The numbers that follow are not calculations or measurements: all are machine-learned estimates of what the specified method would give. Some random noise has been added.

Using ML-predicted HSE06, we find that the binding energy (positive if they attract) (between neutral defects) for a pair made of Cu substituting for Ge and La substituting for Ge in zinc-blende Si0.5Ge0.5 (compositionally ordered alloy) is about 1.2 eV.
ML-predicted HSE06 pair binding energy (isolated defects minus complex) for neutral defects for a defect pair of a tungsten dopant on a germanium site and a boron dopant on a silicon site in zinc-blende Si₀.₅Ge₀.₅ (F-43m, atomically ordered alloy): 0.5 eV.
We consider the (Nb<sub>i</sub> + H<sub>i</sub>) complex in diamond cubic silicon (#227), for which the ML-predicted HSE06 pair binding energy (positive if bound) for neutral pair from neutral constituents is 1.25 eV.
ML-predicted HSE06 predicts the E_bind (energy released on pairing) for neutral defects for the (Pd_i + W_Ge) complex in zincblende SiGe (chemically ordered alloy) to be about 1.1 eV.
In the case of Ba on Si's site next to Na on Ge's site in zinc-blende SiGe (F-43m, an ordered alloy), the binding energy (positive if they attract) (between neutral defects) from ML-predicted HSE06 is 3.1 eV.
Modelling the copper interstitial neighboring the zinc interstitial in α-germanium with ML-predicted HSE06, one finds that the pair binding energy (energy released on pairing) for neutral pair from neutral constituents is 0.8 eV.
In the ML-predicted HSE06 description of a Nb–Re defect pair (Nb_i–Re_Si) in zinc-blende Si0.5Ge0.5 (F-43m, ordered arrangement of the alloy atoms), the Eb (neutral defects, energy cost of separating the pair) is 2.21 eV.
